At the ML-r2SCAN+rVV10 level, a Ga(010) contact to 1L-MoSSe (S side down) shows a unrelaxed work of separation of 0.52 J/m².

According to ML-r2SCAN+rVV10, a Cu3Au(111) contact to 1L-antimonene has a unrelaxed work of separation of 1.13 J/m².

At the ML-r2SCAN+rVV10 level, a VS2 contact to 1L-Bi2Se3 shows a unrelaxed work of separation of 0.27 J/m².

According to ML-r2SCAN+rVV10, a Zr(10-10) contact to 1L-WSe2 has a unrelaxed work of separation of 1.71 J/m².